Approximate values: calculated results with some random noise added.

Based on approximate PBE0, the (0/+1) charge transition level above the VBM for a Li dopant on a Mg site paired with a Sc dopant on a Mg site in rock-salt MgO is estimated at about 0.4 eV.
In approximate DFT-r2SCAN, the (0/+1) charge transition level above the VBM associated with Sc on Hf's site next to Sr on Hf's site in HfZrO4 (Pc, an ordered alloy) (remark: the host may rearrange around Sc_Hf–Sr_Hf(+1)) is about -0.6 eV.
Here the (0/+1) charge transition level above the VBM for an Al dopant on a Si site paired with a H interstitial defect in HfSiO$_4$ (I4$_1$/amd, no. 141) is given by approximate PBE0 as about 0.45 eV.
The approximate DFT-HSE06 functional places the (0/+1) charge transition level above the VBM for B on Ge's site in α-quartz GeO2 (P3121) (remark: the host may rearrange around B_Ge(+1)) at about 0.4 eV.
Evaluating the (0/+1) charge transition level above the VBM for a La dopant on a Hf site paired with an Y dopant on a Zr site in ZrHfO$_4$ (Pc, no. 7, ordered alloy structure) (remark: the host may rearrange around La_Hf–Y_Zr(+1)) with approximate DFT-HSE06 gives about 0.79 eV.
At the approximate DFT-r2SCAN level, the (0/+1) charge transition level above the VBM for a Sn dopant on a Hf site paired with a W dopant on a Hf site in m-HfO$_2$ is about 2.72 eV.
The approximate DFT-HSE06 data give the (−1/0) charge transition level above the VBM for a B dopant on a Si site paired with a B dopant on a Si site in α-quartz SiO$_2$ (remark: the host may rearrange around B_Si–B_Si(0)) as 3.25 eV.
Entry for a N dopant on an O site paired with a Ti dopant on a Hf site in m-HfO$_2$ (remark: the host may rearrange around N_O–Ti_Hf(+5)): approximate DFT-HSE06 (+3/+5) charge transition level above the VBM = 0.7 eV.
We consider Li on Ga's site in wurtzite GaN (P63mc), for which the approximate DFT-HSE06 (−2/−1) charge transition level above the VBM is about 0.90 eV.
The approximate DFT-r2SCAN prediction for the (0/+1) charge transition level above the VBM of O on a lattice site paired with S on a lattice site in cubic diamond (C) (remark: O_C–S_C(0) has rearranged away from the named sites) is 1.30 eV.
With exchange and correlation described by approximate DFT-r2SCAN, the (−3/−2) charge transition level above the VBM for a C dopant on an Al site paired with a Ca dopant on an Al site in sapphire (Al$_2$O$_3$) is 5.56 eV.
We consider C on B's site next to O on N's site in h-BN (P63/mmc), for which the approximate PBE0 (+1/+2) charge transition level above the VBM is about 2.17 eV.
Based on approximate PBE0, the (+1/+2) charge transition level above the VBM for W on Hf's site in HfZrO4 (Pc, an ordered alloy) is estimated at about 3.61 eV.
